ZnTe0.5Se0.5–InP heterointerface, pseudomorphic on InP(001)
functional: ML-HSE06 + SOC
remark: this method failed a lab check
hole barrier from the first layer into the second: 0.1 eV